{"formula": "Si2ZrN4", "sg": "P1", "xc": "ML-DFT (r2SCAN)", "me* [m0]": 1.64}
{"formula": "HoAsO4", "sg": "C2", "xc": "ML-DFT (r2SCAN)", "me* [m0]": 0.49}
{"formula": "NaAg3ZrSe4", "sg": "P-43m, cubic", "xc": "ML-r2SCAN+rVV10", "me* [m0]": 0.32}
{"formula": "Al8In3GaN12", "sg": "Cm, monoclinic", "xc": "ML-HSE06 with spin-orbit coupling where it matters, over all directions", "me* [m0]": 0.29}
{"formula": "Ag(BF4)F2", "sg": "C2/m, monoclinic", "xc": "ML-r2SCAN+rVV10", "me* [m0]": 5.0}
{"formula": "Tb3InS6", "sg": "Pnnm", "xc": "ML-DFT (r2SCAN)", "me* [m0]": 0.55}
{"formula": "LaAlTeO6", "sg": "C2/c, monoclinic", "xc": "ML-r2SCAN+U", "me* [m0]": 0.74}
{"formula": "Na2MnCr2S6", "sg": "C2/m, monoclinic", "xc": "ML-r2SCAN+rVV10", "me* [m0]": 2.06}
{"formula": "C9H22ClNO6", "sg": "P-1", "xc": "ML-r2SCAN+rVV10", "me* [m0]": 4.4}
{"formula": "Rb3ScNb2O8", "sg": "P-3m1, trigonal", "xc": "ML-DFT (r2SCAN)", "me* [m0]": 1.25}
{"formula": "CsNa7Pb2O7", "sg": "P21/c", "xc": "ML-DFT (r2SCAN)", "me* [m0]": 1.17}
{"formula": "K2HfBr4F2", "sg": "I4/mmm, tetragonal", "xc": "ML-r2SCAN+rVV10", "me* [m0]": 1.73}